Estimated by a model fitted to DFT

Na(110)/NiGe(210) was studied in ML-estimated r2SCAN+rVV10 (remark: this method has passed no lab check, and failed one on pairs that react), where its work of separation (WoS) equals 1.45 J m⁻².